Estimated by a model fitted to DFT

P63/m Ti3Se4(10-10) on Ia-3d Gd3Ga5O12(110)
functional: estimated r2SCAN+rVV10
remark: this method failed a lab check: work of separation
separation work: 1.99 J m⁻²